Output of a DFT surrogate for real and hypothetical materials (not first-principles results).

When the interface between Cr(110) and CeO$_{2}$(111) is calculated with ML-r2SCAN+rVV10 (remark: this method failed a lab check), the separation work is 2.57 J/m^2. We ran ML-r2SCAN+rVV10 on the interface between Zr(0001) and NaCl(110) (remark: this method failed a lab check) and found that its separation work is 0.80 J/m^2. We ran ML-r2SCAN+rVV10 on the interface between Al(111) and Nb$_{2}$O$_{5}$(100) (remark: this method failed a lab check) and found that its separation work is 1.25 J/m^2. We ran ML-r2SCAN+rVV10 on the interface between Rh(001) and B-terminated VB$_{2}$(0001) (remark: this method failed a lab check) and found that its separation work is 5.20 J/m^2. When the interface between Ti(0001) and NaCl(110) is calculated with ML-r2SCAN+rVV10 (remark: this method failed a lab check), the separation work is 0.90 J/m^2. When the interface between Os(0001) and NiSi$_{2}$(110) is calculated with ML-r2SCAN+rVV10 (remark: this method failed a lab check), the separation work is 4.37 J/m^2. When the interface between Ni(111) and CaWO$_{4}$(112) is calculated with ML-r2SCAN+rVV10 (remark: this method failed a lab check), the separation work is 0.88 J/m^2. We ran ML-r2SCAN+rVV10 on the interface between Cu(001) and Si-terminated RuSi(111) (remark: this method failed a lab check) and found that its separation work is 3.01 J/m^2. When the interface between Zr(0001) and corundum-type Al$_{2}$O$_{3}$(0001) is calculated with ML-r2SCAN+rVV10 (remark: this method failed a lab check), the separation work is 1.96 J/m^2. We ran ML-r2SCAN+rVV10 on Pd(111) on TaC(110) (rock salt structure) (remark: this method failed a lab check) and found that its separation work is 4.57 J/m^2. We ran ML-r2SCAN+rVV10 on the interface between Zn(0001) and ZrO2-terminated BaZrO$_{3}$(001) (remark: this method failed a lab check) and found that its separation work is 0.78 J/m^2. When the interface between In(101) and MoO$_{2}$($\bar{1}$01) is calculated with ML-r2SCAN+rVV10 (remark: this method failed a lab check), the separation work is 0.67 J/m^2. We ran ML-r2SCAN+rVV10 on the interface between Pb(111) and CaF$_{2}$(111) (remark: this method failed a lab check) and found that its separation work is 0.27 J/m^2. When the interface between Bi(0001) and LaAlO$_{3}$(10$\bar{1}$0) is calculated with ML-r2SCAN+rVV10 (remark: this method failed a lab check), the separation work is 0.35 J/m^2. When the interface between RuAl(110) and N-terminated Ta$_{2}$N(11$\bar{2}$1) is calculated with ML-r2SCAN+rVV10 (remark: this method failed a lab check), the separation work is 3.17 J/m^2. We ran ML-r2SCAN+rVV10 on the interface between Au(001) and LaAlO$_{3}$(10$\bar{1}$0) (remark: this method failed a lab check) and found that its separation work is 0.82 J/m^2. We ran ML-r2SCAN+rVV10 on Cd(0001) on LiF(001) (rock salt structure) (remark: this method failed a lab check) and found that its separation work is 0.29 J/m^2. When the interface between Ta(110) and B-terminated MoB$_{2}$(0001) is calculated with ML-r2SCAN+rVV10 (remark: this method failed a lab check), the separation work is 5.86 J/m^2. When the interface between CuPd(110) and CaO(001) is calculated with ML-r2SCAN+rVV10 (remark: this method failed a lab check), the separation work is 1.11 J/m^2. When CuPd(110) on RuO2(101) (rutile structure) is calculated with ML-r2SCAN+rVV10 (remark: this method failed a lab check), the separation work is 1.96 J/m^2. We ran ML-r2SCAN+rVV10 on the interface between Zr(0001) and Si-terminated La$_{2}$SiO$_{5}$(010) (remark: this method failed a lab check) and found that its separation work is 1.63 J/m^2. When the interface between Sb(0001) and Ti-terminated Ti$_{2}$AlC(0001) is calculated with ML-r2SCAN+rVV10 (remark: this method failed a lab check), the separation work is 2.18 J/m^2. When Ag(111) on BaF2(110) (fluorite structure) is calculated with ML-r2SCAN+rVV10 (remark: this method failed a lab check), the separation work is 0.35 J/m^2. We ran ML-r2SCAN+rVV10 on the interface between Bi(0001) and BaF$_{2}$(111) (remark: this method failed a lab check) and found that its separation work is 0.21 J/m^2.